Predictions of a model fitted to DFT for materials that may not exist.

orthorhombic indium gallium phosphide (InGa2P3) [Cmc21, #36], (110) slab, from the bulk band edges | ML-r2SCAN meta-GGA | ionization energy 5.37 eV
monoclinic cadmium zinc selenide (CdZnSe2) [Cm, #8], (20-1) slab, from the bulk band edges | ML-r2SCAN+rVV10 | ionization energy 5.91 eV
monoclinic copper fluoride (CuF3) [C2/c, #15], (001) slab, from the bulk band edges | ML-r2SCAN+U | ionization energy 10.39 eV
cubic potassium barium antimonide (KBaSb) [F-43m, #216], (110) slab, from the bulk band edges | ML-HSE06 hybrid DFT | ionization energy 3.47 eV
orthorhombic Al3SbTe2Se [Cmc21, #36], (001) slab, from the bulk band edges | ML-r2SCAN+rVV10 | ionization energy 5.80 eV
monoclinic lanthanum nickel telluride (La4NiTe7) [Cm, #8], (010) slab, from the bulk band edges | ML-r2SCAN+rVV10 | ionization energy 4.59 eV
tetragonal lithium calcium boride (LiCaB9) [P4/mmm, #123], (001) slab, from the bulk band edges | ML-HSE06 hybrid DFT | ionization energy 3.81 eV
hexagonal FeBO3 [P63/mmc, #194], (10-14) slab, from the bulk band edges | ML-r2SCAN+U | ionization energy 7.59 eV
rhombohedral zinc indium selenide (Zn3In2Se6) [R3, #146], (10-11) slab, from the bulk band edges | ML-r2SCAN+rVV10 | ionization energy 6.10 eV
trigonal sodium manganese oxide (Na14Mn2O9) [P-3, #147], (10-11) slab, from the bulk band edges | ML-r2SCAN+U | ionization energy 2.41 eV
orthorhombic TlICl4 [Fddd, #70], (112) slab, from the bulk band edges | ML-r2SCAN+rVV10 | ionization energy 6.85 eV
AsTeS [C2/m], (20-1) surface, from the bulk band edges | ML-r2SCAN+rVV10 | ionization energy 4.65 eV
AgBiMo2O8 [C2/m], (111) surface, from the bulk band edges | ML-HSE06 hybrid DFT | ionization energy 7.63 eV
orthorhombic MgB2C2 [Cmce, #64], (201) slab, from the bulk band edges | ML-r2SCAN meta-GGA | ionization energy 4.59 eV
cubic Ge(CO3)2 [Pa-3, #205], (111) slab, from the bulk band edges | ML-HSE06 hybrid DFT | ionization energy 10.10 eV
Cd2Ta2O7 [P-1], (010) surface, from the bulk band edges | ML-r2SCAN meta-GGA | ionization energy 7.33 eV
rhombohedral cobalt manganese oxide (CoMnO3) [R-3, #148], (0001) slab, from the bulk band edges | ML-HSE06 hybrid DFT | ionization energy 5.79 eV
tetragonal Li2La2Si3O10 [I4/mmm, #139], (001) slab, from the bulk band edges | ML-HSE06 hybrid DFT | ionization energy 6.78 eV
BeNi2(PO4)2 [P-1], (01-1) surface, from the bulk band edges | ML-r2SCAN+U | ionization energy 7.84 eV
rhombohedral Sr6PrGa(BO3)6 [R-3, #148], (0001) slab, from the bulk band edges | ML-HSE06 hybrid DFT (remark: 4f levels left out) | ionization energy 6.58 eV
tetragonal zinc mercury cadmium telluride (ZnHgCd2Te4) [I-42m, #121], (103) slab, from the bulk band edges | ML-HSE06 hybrid DFT | ionization energy 5.57 eV
NaNd3GeS7 [P63], (11-20) surface, from the bulk band edges | ML-HSE06 hybrid DFT (remark: 4f levels left out) | ionization energy 5.02 eV
orthorhombic Ba2Na4AsP2Se16 [P21212, #18], (001) slab, from the bulk band edges | ML-r2SCAN+rVV10 | ionization energy 5.42 eV
monoclinic Rb5SrHf2IO11 [P21/c, #14], (010) slab, from the bulk band edges | ML-r2SCAN meta-GGA | ionization energy 4.14 eV
1:2 ordered perovskite Ba3CaTa2O9, (01-12) slab, from the bulk band edges | ML-HSE06 hybrid DFT | ionization energy 6.26 eV
SrNb2O6 [Pbam], (010) surface, from the bulk band edges | ML-r2SCAN meta-GGA | ionization energy 6.16 eV
triclinic gallium vanadium oxide (GaV2O5) [P-1, #2], (01-1) slab, from the bulk band edges | ML-HSE06 hybrid DFT | ionization energy 6.00 eV
Ca2Zr3O8 [C2/m], (100) surface, from the bulk band edges | ML-r2SCAN meta-GGA | ionization energy 4.61 eV
LiCoF6 [R-3], (01-12) surface, from the bulk band edges | ML-HSE06 hybrid DFT | ionization energy 10.95 eV
triclinic palladium iron fluoride (PdFeF5) [P-1, #2], (010) slab, from the bulk band edges | ML-r2SCAN meta-GGA | ionization energy 7.41 eV
triclinic thallium lead cerium sulfide (Tl2PbCeS4) [P1, #1], (01-1) slab, from the bulk band edges | ML-HSE06 hybrid DFT | ionization energy 5.08 eV
tetragonal magnesium mercury zinc sulfide (Mg2HgZn2S5) [I-4m2, #119], (1110) slab, from the bulk band edges | ML-r2SCAN+rVV10 | ionization energy 6.20 eV